Output of a DFT surrogate for known or invented materials (not calculations).

ML-HSE06 run on Cd₄Na₃AgF₁₂ (Im3̄) finished: estimated band gap = 3.69 eV
ML-r2SCAN run on Zn₇Cu₃ (C2/m), (010)-oriented surface finished: adsorption energy of S by r2SCAN = -1.29 eV